Estimated by a model fitted to DFT

compound  symmetry  case  method  result
α-Al2O3  -  Te_O substitution next to a H_i interstitial  ML-estimated HSE06  association energy for Te_O(+2) + H_i(+1) → Te_O–H_i(+3) -0.14 eV
wurtzite GaN  P63mc  Zn replacing a Ga atom paired with a Na atom at an interstitial site  ML-HSE06  binding energy with pair and constituents neutral 3.57 eV
α-quartz SiO2  P3221  Te on O's site next to interstitial O  ML-HSE06  binding energy (positive if they attract) (Te_O(+1) + O_i(+1) → Te_O–O_i(+2)) 3.28 eV
beta-Ga2O3  C2/m  S on O's site next to interstitial Co  estimated HSE06  binding energy (positive if they attract) (S_O(0) + Co_i(+1) → S_O–Co_i(+1)) -0.05 eV
monoclinic ZrO2  P21/c  1NN complex of one K atom in place of a host Zr atom with a single In atom replacing Zr  ML-estimated HSE06  Fermi-level-dependent binding energy at the conduction band's bottom -0.31 eV
wurtzite AlN  P63mc  substitutional C on the N site next to the Mn-on-Al substitution  surrogate HSE06  binding energy for C_N(-1) + Mn_Al(-1) → C_N–Mn_Al(-2) -0.81 eV
monoclinic HfO2  P21/c  As at a site normally held by Hf paired with a single N interstitial at nearest-neighbour distance  ML-estimated HSE06  pair binding energy (As_Hf(+1) + N_i(+3) → As_Hf–N_i(+4)) 0.55 eV
hexagonal La2O3  P-3m1  Ta on the La sublattice with a single F interstitial as its nearest neighbour  ML-predicted HSE06  fixed-charge binding energy for Ta_La(+1) + F_i(-1) → Ta_La–F_i(0) 0.53 eV